Estimates for ideal, clean interfaces

estimated r2SCAN+rVV10 run on Zn (0001)/PbO (100) interface (remark: this method failed a lab check: work of separation) finished: work of separation = 0.4 J/m²
estimated r2SCAN+rVV10 run on ScRh3 (100)/SnO (001) interface (remark: this method failed a lab check: work of separation) finished: work of separation = 2.4 J/m²
estimated r2SCAN+rVV10 run on SrTl (100)/Pt2Ge3 (100) interface finished: work of separation = 2.1 J/m²
estimated r2SCAN+rVV10 run on Co2MnSi (110)/Ba2MgWO6 (111) interface (remark: this method failed a lab check: work of separation) finished: work of separation = 0.9 J/m²
estimated r2SCAN+rVV10 run on P4/mmm TiAlN2(001) [rock salt (100)] on P41212 TeO2(101) (remark: this method failed a lab check: work of separation) finished: work of separation = 2 J/m²
estimated r2SCAN+rVV10 run on PaN (100)/Pt (111) interface finished: work of separation = 4.8 J/m²
estimated r2SCAN+rVV10 run on Pt2Si3 (0001)/CaSO4 (001) interface (remark: this method failed a lab check: work of separation) finished: work of separation = 0.5 J/m²
estimated r2SCAN+rVV10 run on V3B2 (100)/Ta3B2 (100) interface finished: work of separation = 5 J/m²
estimated r2SCAN+rVV10 run on TiB (001)/LaSeF (0001) interface (remark: this method failed a lab check: work of separation) finished: work of separation = 1.3 J/m²
estimated r2SCAN+rVV10 run on I4/mcm CuAl2(101) on Pmn21 AgCu2PS4(010) (remark: this method failed a lab check: work of separation) finished: work of separation = 1 J/m²
estimated r2SCAN+rVV10 run on ZnPdF6 (0001)/As2O5 (101) interface finished: work of separation = 0.5 J/m²
estimated r2SCAN+rVV10 run on Fm-3m Cu(100) on I23 Bi12SiO20(100) (remark: this method failed a lab check: work of separation) finished: work of separation = 1.2 J/m²
estimated r2SCAN+rVV10 run on La (111) deposited on quartz-structured SiO2 (0001) (remark: this method failed a lab check: a work of adhesion's change between two substrates) finished: work of separation = 0.4 J/m²
estimated r2SCAN+rVV10 run on Ta2B (101)/CuBSe2 (110) interface (remark: this method failed a lab check: work of separation) finished: work of separation = 2.4 J/m²
estimated r2SCAN+rVV10 run on cubic La (100)/ZrNi3 (10-10) interface finished: work of separation = 3.3 J/m²
estimated r2SCAN+rVV10 run on P63mc GaN(11-20) on Pnma LaGaO3(100) finished: work of separation = 1.6 J/m²
estimated r2SCAN+rVV10 run on TiAl (001)/As2S3 (010) interface (remark: this method failed a lab check: work of separation) finished: work of separation = 4 J/m²
estimated r2SCAN+rVV10 run on P6/mmm NbB2(10-11) on Fm-3m LaBi(100) finished: work of separation = 1.5 J/m²
estimated r2SCAN+rVV10 run on P63/mmc Ti(10-11) on F-43m BAs(111)A (remark: this method failed a lab check: work of separation) finished: work of separation = 4 J/m²
estimated r2SCAN+rVV10 run on P63mc MgTe(11-20) on I4/mmm KrF2(101) finished: work of separation = 3.7 J/m²
estimated r2SCAN+rVV10 run on YB12 (111)/rhombohedral Al2O3 (01-12) interface (remark: this method failed a lab check: work of separation) finished: work of separation = 1.5 J/m²
estimated r2SCAN+rVV10 run on Hf (10-11)/Ca2SnO4 (010) interface (remark: this method failed a lab check: work of separation) finished: work of separation = 5.2 J/m²
estimated r2SCAN+rVV10 run on Fm-3m Ca(100) on Pm-3m VIr3(111) finished: work of separation = 2.7 J/m²
estimated r2SCAN+rVV10 run on ScRh3 (111)/TiSi2 (001) (Fddd) interface finished: work of separation = 4.8 J/m²
estimated r2SCAN+rVV10 run on tetragonal GeO2 (101)/BaTe3 (100) interface finished: work of separation = 0.7 J/m²
estimated r2SCAN+rVV10 run on Pm-3m MgAg(111) on Pm-3m HfIr3(111) finished: work of separation = 3 J/m²
estimated r2SCAN+rVV10 run on Nb2B3 (111)/SnSe (100) (Pnma) interface (remark: this method failed a lab check: work of separation) finished: work of separation = 1.3 J/m²
estimated r2SCAN+rVV10 run on Pd3Te2 (010)/NbP (103) interface finished: work of separation = 2.1 J/m²
estimated r2SCAN+rVV10 run on ZrPtGe (001)/HfC (100) interface finished: work of separation = 2.4 J/m²
estimated r2SCAN+rVV10 run on Al (100)/Mo3Si (100) interface finished: work of separation = 4 J/m²
estimated r2SCAN+rVV10 run on Cmcm NiB(010) on P42/ncm AuI(001) (remark: this method failed a lab check: work of separation) finished: work of separation = 0.6 J/m²
estimated r2SCAN+rVV10 run on Pt (100)/CsCuO (010) interface (remark: this method failed a lab check: work of separation) finished: work of separation = 0.9 J/m²